# Surrogate-model predictions (not simulated directly)

Formula & Functional & Remark & Electron barrier [eV] \\
\hline
NbN(100)/monolayer ZrS3 & ML-r2SCAN+rVV10 with HSE06 band edges & this method failed a lab check & 0.16 \\
AuIn2(111)/monolayer arsenene & ML-r2SCAN+rVV10 with HSE06 band edges & this method failed a lab check & 0.66 \\
Cu(110)/monolayer InSe & ML-r2SCAN+rVV10 with HSE06 band edges & this method failed a lab check & 0.18 \\
Pd(110)/monolayer WSi2N4 & ML-r2SCAN+rVV10 with HSE06 band edges & this method failed a lab check & 1.00 \\
PtTe2/monolayer SnSe & ML-r2SCAN+rVV10 with HSE06 band edges & this method failed a lab check & 0.93 \\
Au(100)/monolayer BiOI & ML-r2SCAN+rVV10 with HSE06 band edges & this method failed a lab check & -0.31 \\
NiTe2/monolayer ZrSe3 & ML-r2SCAN+rVV10 with HSE06 band edges & this method failed a lab check & 0.41 \\
Tl(0001)/monolayer BiOCl & ML-r2SCAN+rVV10 with HSE06 band edges & this method failed a lab check & -0.42 \\